Neural-network predictions for materials that may not exist (not first-principles results):

Calculations on In2La2SrBa [No. 164] with ML-r2SCAN yield a colour CIELAB (L*) of 79.4.
Calculations on Sc4SPt2 [No. 166] with ML-r2SCAN yield a colour CIELAB (L*) of 68.5.
With ML-r2SCAN, we obtain for Y3O4In [No. 166] a colour CIELAB (L*) of 75.4.
With ML-r2SCAN, we obtain for Ti4TaHf [No. 12] a colour CIELAB (L*) of 78.7.
With ML-r2SCAN, we obtain for In3Pt2TiSc2 [No. 38] a colour CIELAB (L*) of 80.3.
With ML-r2SCAN, we obtain for AlIrSc [No. 189] a colour CIELAB (L*) of 75.4.
Calculations on CaCuBi2 [P4/nmm] with ML-r²SCAN+rVV10 yield a colour CIELAB (L*) of 69.8.
With ML-r2SCAN, we obtain for La8Zn2Ga [C2/m] a colour CIELAB (L*) of 85.9.
Calculations on AuCuPt3 [No. 15] with ML-r2SCAN yield a colour CIELAB (L*) of 85.7.
Calculations on Au4Zn3Zr2 [No. 164] with ML-r2SCAN yield a colour CIELAB (L*) of 76.2.
With ML-r2SCAN, we obtain for CrY6Ge [No. 59] a colour CIELAB (L*) of 75.4.
With ML-r²SCAN+rVV10, we obtain for Bi3Ce5Se [No. 1] a colour CIELAB (L*) of 68.2.